Within ML-r²SCAN, Y3PtSiAuSb3 (P-6) is found to have a reflectance at the dip minimum of 45.7 %.
Within ML-r²SCAN, ScHfSn2 (P4/mmm) is found to have an abs. cross section per particle volume (small sphere in water, 400–700 nm) of 14.5 μm²/μm³.
IrHfSi (Pnma) was studied in ML-r²SCAN, where its 450 nm reflectance equals 45.6 %.
Ni2VPb (I4/mmm) was studied in ML-r²SCAN, where its bulk modulus B equals 109 GPa.
ReTe2Cl12 (Fdd2) was studied in ML-r²SCAN+rVV10, where its energy separation to the next conduction band of the same spin equals 0.01 eV.
Fe$_{4}$SiPtRh$_{2}$ (C2/c) was studied in ML-r²SCAN, where its maximum local spin magnetic moment μ$_{spin}$ within a sphere equals 3.15 μB.
Within ML-r²SCAN, Rh$_{6}$ScGe$_{4}$ (P$\bar{6}$m2) is found to have a 44 component of the elastic stiffness tensor in Voigt notation of 84.9 GPa.
Within ML-r²SCAN, ZrPt3Ge2 (P-3m1) is found to have an imaginary dielectric function ε$_{2}$ (interband only) at 3 eV of 14.6.